ML-r2SCAN+rVV10 gives ZnBe₂Ge₃N₆ [I4̄2d] a shear modulus of 137 GPa.

ML-r2SCAN+rVV10 with HSE06 band edges predicts that cubic SrS(100) grown on PbFCl-type LaSF(001) has a valence offset (film less substrate) of 0.7 eV.

ML-r2SCAN+rVV10 gives CoMoC2O4V2H8 [P21/c] a shear modulus of 34 GPa.

ML-r2SCAN meta-GGA gives AlInAgSr [F4̄3m] a formation energy of -0.2 eV per atom.

ML-r2SCAN meta-GGA gives a (100)-oriented surface of Ga₄CuK [Cmcm] a work function of 3.4 eV.

ML-r2SCAN+rVV10 gives amorphous Sb34Te53S13 (remark: a learned potential made the glass) a Young's modulus of 21 GPa.

ML-r2SCAN meta-GGA gives BiGeSbO₆ [P3̄1c] (remark: without LO-TO splitting) a highest zone-center phonon frequency of 703 cm⁻¹.

ML-r2SCAN+rVV10 predicts that the ZrSiSe/1L SnSe₂ junction has a unrelaxed work of separation of 0.2 J/m².

ML-r2SCAN meta-GGA predicts that amorphous Al65Ca35 oxide (remark: a learned potential made the glass) has a static dielectric constant of 10.

ML-r2SCAN+rVV10 predicts that monoclinic ScAl₃N₄(010) [wurtzite (11-20)]/α-Mg₃Sb₂(0001) (remark: this method failed a lab check) has a work of separation of 1.3 J/m².

ML-r2SCAN meta-GGA predicts that Ti7V(CO3)16 [C2221] has a mean electron effective mass of 8 electron masses.

ML-r2SCAN meta-GGA predicts that a (110)-oriented surface of Sn₃PtCa₂ [Cm] has an adsorption energy of NH3 by r2SCAN of -0.9 eV.

ML-r2SCAN+rVV10 with HSE06 band edges gives CuPd(110) on CaTiO3(001) (orthorhombic perovskite structure) an electron barrier of 0.6 eV.

ML-r2SCAN with HSE06 band edges predicts that Pr_{Ba} in benitoite-type BaSi₄O₉ (in the growth environment that most promotes this defect) (remark: further charges may be stable) has a formation energy with Fermi level in mid gap of 0.5 eV.

ML-r2SCAN+rVV10 predicts that the (001) surface of KRb2LaS3 [P21/m] has a surface energy of 0.3 J/m².

ML-r2SCAN meta-GGA gives a (111)-oriented surface of Al₃RuSc [Pm3̄m] a surface energy of 1.8 J/m².

ML-revTPSS predicts that MgCu2-type Pt₂Nd has a formation energy of -1.1 eV per atom.

ML-r2SCAN+rVV10 gives Cu₆As₄S₉ [P1] (temperature: 300) a mean lattice thermal conductivity with one isotope of each element at 300 K by the Boltzmann equation in r2SCAN of 3 W/(m K).

ML-r2SCAN+rVV10 predicts that a (103)-oriented surface of Os₃NbBa₄O₁₀ [P4/mmm] has a work function of 3.3 eV.

ML-r2SCAN+U and HSE06 predicts that WAlO₂Cl₄ [C2/m] has a static dielectric constant of 10.

an ML model of the study of a defect (r2SCAN, against HSE06's band edges) predicts that Be_{Al} in NbAlO₄ [C2/m] (remark: further charges may be stable) has a defect's formation energy in mid-gap, under the growth that favours it of 1.2 eV.

ML-r2SCAN meta-GGA gives amorphous Sc71Mg29 oxide (remark: a learned potential made the glass) a static dielectric constant of 18.

ML-r2SCAN+rVV10 with HSE06 band edges predicts that the interface between V(110) and MgF₂(101) has an electron barrier of 2.8 eV.

ML-DFT (PBEsol) predicts that a (112)-oriented surface of Al₂ZrGe [I4/mmm] has a surface energy of 1.2 J/m².